Within ML-r²SCAN, La6Mg5Al5 (space group Cm) is found to have a bare plasma frequency ωpl of 1.6 eV.
Within ML-r2SCAN+rVV10 with HSE06 band edges, a film of CaH2(011) [Pnma] on SiO2(01-11) [P3_221] is found to have a VBO (CaH2 − SiO2) of 3.0 eV.
Within ML-HSE06+SOC, the junction between In0.125Al0.25Ga0.625P0.125Sb0.875 and Ge, (001) orientation, at the in-plane lattice constant of InP (remark: this method failed a lab check) is found to have a VBO (In0.125Al0.25Ga0.625P0.125Sb0.875 − Ge) of 0.0 eV.
Within ML-r2SCAN+U, a (11-20)-oriented surface of rhombohedral cobalt aluminum oxide (CoAlO3) (space group R3c, rhombohedral) is found to have a surface energy of 2.4 J m⁻².
monoclinic SrMn3Si2SeO12 (space group P2_1/c, monoclinic) was studied in ML-HSE, where its estimated band gap equals 3.2 eV.
Within ML-r²SCAN, tetragonal intermetallic Y3Ga2 (space group I4/mmm, tetragonal) is found to have a heat of formation of -0.5 eV/atom.
An O atom occupying a F lattice site in orthorhombic YF3 (yttrium fluoride) (space group Pnma, orthorhombic) was studied in ML-HSE (remark: further charges may be stable), where its (0/-) charge transition level above the VBM equals 4.3 eV.
Within ML-r2SCAN+rVV10, Ni(111)/rock salt-type NaF(001) (remark: this method failed a lab check) is found to have a work of separation (WoS) of 0.4 J m⁻².